Machine-learning estimates for known or invented materials (not calculations)

Calculations on Sr$_{2}$Au$_{4}$SnAs$_{3}$ (P-4m2, No. 115) with ML-r²SCAN yield a bare intraband plasma frequency ħω_p of 3.51 eV. Calculations on interstitial H in SrLa2Al2O7 (I4/mmm) (in the growth that favours it most) with ML-r2SCAN with HSE06 band edges (remark: further charges may be stable) yield a formation energy E$_{f}$ of the defect with charge +1 for a Fermi level at the top of the valence band of -1.17 eV.